CaLa2Ga6(10-11) (P312) by ML-r²SCAN => vacuum work function 3.53 eV
La2U2SbPF4(0001) (P-3m1) by ML-r²SCAN => vacuum work function 2.35 eV
Ta2Si3As(10-2) (P21/m) by ML-PBEsol => vacuum work function 4.68 eV
ordered Sc3Al0.5Ga0.5N(100) (P-43m) by ML-r²SCAN => vacuum work function 3.15 eV
AuRhAl2 (P4/mmm), (001) surface by ML-r²SCAN => vacuum work function 4.84 eV
LaFeIr(103) (Imma) by ML-r²SCAN => vacuum work function 3.03 eV
Pd6Sc2Sb(021) (Cmmm) by ML-r²SCAN => vacuum work function 4.26 eV
ThMgIr2(111) (P4/mmm) by ML-r²SCAN => vacuum work function 3.55 eV
TaGe7(20-1) (Pm) by ML-r²SCAN => vacuum work function 4.63 eV
Ce6BSe3S2(10-1) (C2/m) by ML-r²SCAN => vacuum work function 2.53 eV
Cu3Ir(321) (Pm-3n) by ML-PBEsol => vacuum work function 4.86 eV
Zr5TlIn3Pd8Au2(01-11) (P3m1) by ML-r²SCAN => vacuum work function 4.06 eV